Properties predicted by machine learning for materials that may not exist (not calculations)

Task: estimate the ML-r2SCAN+rVV10 result for Cd(0001) on WC-ended W2C(110) (ζ-Fe2N structure) (remark: this method failed a lab check).
Answer: work of separation 2.1 J/m²

Task: estimate the ML-r2SCAN+rVV10 result for Os(0001)/matlockite-type BiOCl(001) (remark: this method failed a lab check).
Answer: work of separation 0.5 J/m²

Task: estimate the ML-r2SCAN+rVV10 result for RuAl(110)/Co-terminated FeSi-type CoSi(111) (remark: this method failed a lab check).
Answer: work of separation 3.8 J/m²

Task: estimate the ML-r2SCAN+rVV10 result for Pd(111) on V2C(111) (ζ-Fe2N structure) (remark: this method failed a lab check).
Answer: work of separation 4.1 J/m²

Task: estimate the ML-r2SCAN+rVV10 result for Tl(0001)/orthorhombic perovskite-type NaTaO₃(120) (remark: this method failed a lab check).
Answer: work of separation 0.3 J/m²

Task: estimate the ML-r2SCAN+rVV10 result for Sb(0001)/Sr-terminated orthorhombic perovskite-type SrHfO₃(101) (remark: this method failed a lab check).
Answer: work of separation 0.4 J/m²

Q: What does ML-r2SCAN+rVV10 give for Bi(0001)/N-terminated ε-Fe2N-type Ta₂N(0001) (remark: this method failed a lab check)?
A: The work of separation is 0.5 J/m².

Task: estimate the ML-r2SCAN+rVV10 result for Tl(0001)/C-terminated antiperovskite-type Ti₃AlC(001) (remark: this method failed a lab check).
Answer: work of separation 1.4 J/m²

Task: estimate the ML-r2SCAN+rVV10 result for La(001) on AlF3(11−20) (rhombohedral trifluoride structure) (remark: this method failed a lab check).
Answer: work of separation 1.0 J/m²

Task: estimate the ML-r2SCAN+rVV10 result for Ir(111)/Ga-terminated 211 MAX-type Ti₂GaC(0001) (remark: this method failed a lab check).
Answer: work of separation 4.3 J/m²

Q: What does ML-r2SCAN+rVV10 give for Ru(0001) on TaN-ended Ta2N(−12−11) (ε-Fe2N structure) (remark: this method failed a lab check)?
A: The work of separation is 5.0 J/m².

Q: What does ML-r2SCAN+rVV10 give for Cd(0001)/anti-CdI2-type Ta₂C(011̄2) (remark: this method failed a lab check)?
A: The work of separation is 2.5 J/m².

Q: What does ML-r2SCAN+rVV10 give for Ir(001)/ζ-Fe2N-type W₂C(111) (remark: this method failed a lab check)?
A: The work of separation is 4.9 J/m².

Q: What does ML-r2SCAN+rVV10 give for Cr(110)/wurtzite-type BeO(101̄0) (remark: this method failed a lab check)?
A: The work of separation is 1.1 J/m².

Task: estimate the ML-r2SCAN+rVV10 result for TiN(001)/wolframite-type ZnWO₄(010) (remark: this method failed a lab check).
Answer: work of separation 1.1 J/m²

Task: estimate the ML-r2SCAN+rVV10 result for Sr(111)/FeSi-type CoSi(001) (remark: this method failed a lab check).
Answer: work of separation 2.2 J/m²

Q: What does ML-r2SCAN+rVV10 give for Al(111) on V-ended SrVO3(001) (cubic perovskite structure) (remark: this method failed a lab check)?
A: The work of separation is 1.8 J/m².

Q: What does ML-r2SCAN+rVV10 give for K(110)/TiO₂(001) (brookite type) (remark: this method failed a lab check)?
A: The work of separation is 1.0 J/m².

Task: estimate the ML-r2SCAN+rVV10 result for CoAl(110)/V-terminated A15-type V₃Si(001) (remark: this method failed a lab check).
Answer: work of separation 4.0 J/m²

Q: What does ML-r2SCAN+rVV10 give for Os(0001)/rock salt-type BaO(110) (remark: this method failed a lab check)?
A: The work of separation is 1.3 J/m².

Task: estimate the ML-r2SCAN+rVV10 result for NiAl(110)/rutile-type SnO₂(101) (remark: this method failed a lab check).
Answer: work of separation 2.3 J/m²

Task: estimate the ML-r2SCAN+rVV10 result for Bi(0001)/β-NaFeO2-type LiGaO₂(100) (remark: this method failed a lab check).
Answer: work of separation 0.7 J/m²

Q: What does ML-r2SCAN+rVV10 give for Sn(100)/CuAl2-type W₂B(101) (remark: this method failed a lab check)?
A: The work of separation is 3.0 J/m².

Task: estimate the ML-r2SCAN+rVV10 result for Sn(100) on Y2Si2O7(110) (thortveitite structure) (remark: this method failed a lab check).
Answer: work of separation 0.5 J/m²